Zr<sub>2</sub>RhGa<sub>2</sub> [P2<sub>1</sub>/m]
functional: ML-r2SCAN
magnetic moment per atom: 0.001 μB/atom

Sr2LaGa4 [Immm]
functional: ML-r2SCAN
magnetic moment per atom: 0.001 μB/atom

Rb<sub>2</sub>Ca<sub>2</sub>Te<sub>3</sub> [R-3m]
functional: ML-r2SCAN
magnetic moment per atom: 0.000 μB/atom

Pa6Zn3Ga15Cu2Ir4 [P-3m1]
functional: ML-r2SCAN
magnetic moment per atom: 0.001 μB/atom

BaSr7Al12O24Se2 [R3m]
functional: ML-HSE06
magnetic moment per atom: 0.000 μB/atom

Gd<sub>2</sub>CoAl<sub>4</sub>Ga<sub>2</sub> [I4/mmm]
functional: ML-r2SCAN
magnetic moment per atom: 0.001 μB/atom

HfTiO2S2 [P4mm]
functional: ML-HSE06
magnetic moment per atom: 0.000 μB/atom

ordered Cs<sub>0.5</sub>Rb<sub>0.5</sub>NaSe [P4/nmm]
functional: ML-r2SCAN
magnetic moment per atom: 0.000 μB/atom

AlGeTe [P4/nmm]
functional: ML-r2SCAN+D4
magnetic moment per atom: 0.000 μB/atom

Ti<sub>6</sub>Fe<sub>7</sub>Ru<sub>17</sub> [Fm-3m]
functional: ML-r2SCAN
magnetic moment per atom: 0.001 μB/atom

ordered LaZn<sub>1.5</sub>Cd<sub>1.5</sub>As<sub>3</sub> [P-1]
functional: ML-r2SCAN+rVV10
magnetic moment per atom: 0.000 μB/atom

MnAl3ZnH3N6 [P63/mmc]
functional: ML-r2SCAN
magnetic moment per atom: 0.000 μB/atom